Estimates, from a fitted model

Columns: ML-estimated refractive index; ML-estimated formation energy [eV/atom]; ML-estimated Debye temperature θ_D [kelvin]; ML-estimated high-frequency relative permittivity; ML-estimated band gap energy [electronvolts]
AlP3Bi2 = 4.24, -0.17, 215, 17.4, 0.40
Sb1.2MoPt0.8O2F14 = 1.59, -1.98, 200, 2.50, 2.7
CaVBi3CO10 = 2.21, -1.92, 282, 4.73, 2.8
La2Mn3O6 = 2.12, -2.84, 406, 4.64, 3.5
YAgCl4 = 1.81, -1.96, 178, 3.30, 4.8
Cd3ClIS2 = 2.21, -0.84, 171, 4.79, 2.7
Ba(AsF6)F = 1.41, -2.98, 275, 2.05, 7.1
CsTcS4 = 2.34, -0.76, 153, 4.90, 1.7